We used a machine-learned model to estimate what the named method would give for every value below; these are not calculations or measurements. Some random noise has been added.

The surrogate r2SCAN relaxed work of adhesion for the interface between Cu(111) and VB(101) (CrB structure) containing C at a coverage of 1/2 ML (remark: not checked against measurements) is about 2.3 J/m².
In this work, the separation energy per unit area (after relaxation, impurity kept on the side that minimizes the energy) for fluorite-type CaF2(111) covered first with Cr at an areal density of 11.4 nm^-2 and then with Sb(0001) (remark: this method failed a lab check: a work of adhesion's change between two substrates) at the surrogate r2SCAN+rVV10 level is 0.29 J/m2.
The short answer is that the surrogate r2SCAN relaxed separation work (lower of the values for leaving the impurity on the film or on the substrate) for the Ni(111)/monoclinic tungsten trioxide-type WO3(010) junction incorporating 6.3 atoms/nm² of H (remark: not checked against measurements) is 0.4 J/m2.
The surrogate r2SCAN interfacial work of separation (both surfaces relaxed, impurity retained by the one that binds it more strongly) for Rh(111)/FeSi-type CoSi(001) with S at an areal density of 6.3 nm^-2 between film and substrate (remark: not checked against measurements) is 0.9 J/m².
Using surrogate r2SCAN, we find that the work of separation after relaxation for the Rh(111)-on-SiO2(101) (α-cristobalite structure) interface carrying 13.5 atoms/nm² of O (remark: not checked against measurements) is 0.1 J/m².
We consider an overlayer of Mo(110) on tetragonal zirconia-type HfO2(001) with S impurities at 1.4e15 cm⁻² at the buried interface (remark: this method failed a lab check: a work of adhesion's change between two substrates), for which the surrogate r2SCAN+rVV10 relaxed separation energy per unit area is about 0.51 J/m².
For the relaxed interfacial work of separation for an overlayer of RuAl(110) on WB(112) (α-MoB structure) with 11.7 atoms/nm² of Cl at the buried interface (remark: this method has passed no lab check, and failed one on pairs that react), the surrogate r2SCAN+rVV10 value is 1.3 J/m².
In surrogate r2SCAN, the impurity-modified work of separation associated with Ta(110) on orthorhombic perovskite-type YAlO3(100) with 3.9e14 B atoms per square centimetre trapped beneath the film (remark: not checked against measurements) is 1.70 J/m².
For the work of separation for the Ag(111)/ZrO2(-111) (baddeleyite structure) boundary decorated with O at 0.28 monolayer coverage (remark: this method failed a lab check: a work of adhesion's change between two substrates), the surrogate r2SCAN+rVV10 value is 1.4 J/m².
Q: What is the surrogate r2SCAN work of separation (relaxed separated slabs minus the joined interface, per unit area, with the impurity on its preferred side) for NiAl(110) on ZrSi(111) (FeB structure) with an amount of Zr equivalent to 0.56 ML between them (remark: not checked against measurements)? A: 2.61 J/m2.
For W(110) deposited over 4.7 H atoms per square nanometre on B-ended HfB2(0001) (aluminium diboride structure) (remark: this method has passed no lab check, and failed one on pairs that react), we find the surrogate r2SCAN+rVV10 relaxed interfacial work of separation to be 4.6 J/m2.
